Every entry in this file is a machine-learned estimate of what the listed functional would return, not a calculated or measured result. Some random noise has been added.

Surrogate HSE06 binding energy (positive if they attract) (between neutral defects) for a niobium interstitial adjacent to a cobalt interstitial in m-hafnium oxide: 0.5 eV.
Entry for a pair made of the O self-interstitial and Cr replacing In in cubic In₂O₃: surrogate HSE06 binding energy for neutral pair from neutral constituents (positive means attraction) = 0.9 eV.
What does surrogate HSE06 give for the binding energy of the complex (neutral defects, positive = bound) of In on B's site next to interstitial C in h-BN (P63/mmc)? 1.1 eV.
For a Wᵢ-Ru_Zn pair in ZnTe, the surrogate HSE06 binding energy (positive if they attract) (between neutral defects) is 2.50 eV.
Surrogate HSE06 predicts the complex binding energy (sum of the two neutral formation energies minus that of the neutral pair) for the strontium-on-Te substitution immediately neighbouring an added gold atom on top of the layer in 1L MoTe2 to be about 1.4 eV.
Surrogate HSE06 predicts the binding energy (positive if they attract) (between neutral defects) for Cr on Al's site next to S on O's site in α-Al2O3 (R-3c) to be about 1.27 eV.
